Formula, Functional, Remark, E-modulus [GPa]
amorphous Co65Ni14Nb21, ML-DFT-r2SCAN, a learned potential made the glass; the modulus is about 15% above a fully relaxed glass's, 156
Hf20As31Se49 glass, ML-r²SCAN+rVV10, a learned potential made the glass, 30
Si0.69Zr0.31O1.24N0.507 glass, ML-r²SCAN+rVV10, a learned potential made the glass, 115
(SiO2)0.76(WO3)0.19(TiO2)0.05 glass, ML-r²SCAN+rVV10, a learned potential made the glass, 54
(BaO)0.503(GeO2)0.38(Al2O3)0.117 glass, ML-r²SCAN+rVV10, a learned potential made the glass, 53
(HfO2)0.48(BaO)0.402(Al2O3)0.117 glass, ML-r²SCAN+rVV10, a learned potential made the glass, 77
amorphous Te68Hf32 oxide, ML-r²SCAN+rVV10, a learned potential made the glass, 59
Sb50Te18S32 glass, ML-r²SCAN+rVV10, a learned potential made the glass, 22
(SiO2)0.582(Al2O3)0.255(Ta2O5)0.163 glass, ML-r²SCAN+rVV10, a learned potential made the glass, 80
P75Te25 glass (at.%), ML-r²SCAN+rVV10, a learned potential made the glass, 24
amorphous B89Si11 oxide, ML-r²SCAN+rVV10, a learned potential made the glass, 32
amorphous Si55Sr41Ni4 oxide, ML-r²SCAN+rVV10, a learned potential made the glass, 63
Sc0.62Mg0.38O0.524N0.524 glass, ML-r²SCAN+rVV10, a learned potential made the glass, 135
(SiO2)0.571(B2O3)0.236(Y2O3)0.193 glass, ML-r²SCAN+rVV10, a learned potential made the glass, 70
amorphous As40Ga30Te30, ML-r²SCAN+rVV10, a learned potential made the glass, 36
(Al2O3)0.53(Li2O)0.32(B2O3)0.15 glass, ML-r²SCAN+rVV10, a learned potential made the glass, 101
amorphous Si69La17Al14 oxynitride with 20% N, ML-r²SCAN+rVV10, a learned potential made the glass, 98
amorphous Si93Nb7 oxynitride with 7% N, ML-r²SCAN+rVV10, a learned potential made the glass, 75
amorphous Fe45B41Co14, ML-DFT-r2SCAN, a learned potential made the glass; the modulus is about 15% above a fully relaxed glass's, 227
As19Sb18Se63 glass, ML-r²SCAN+rVV10, a learned potential made the glass, 17
amorphous Si53B22Ca18Y7 oxynitride with 23% N, ML-r²SCAN+rVV10, a learned potential made the glass, 83
non-crystalline Fe68Zr9B23, ML-DFT-r2SCAN, a learned potential made the glass; the modulus is about 15% above a fully relaxed glass's, 166
amorphous Cu42N48Pd10, ML-DFT-r2SCAN, a learned potential made the glass; the modulus is about 15% above a fully relaxed glass's, 61
non-crystalline W (3.044 g/cc), ML-r²SCAN+rVV10, a learned potential made the glass, 404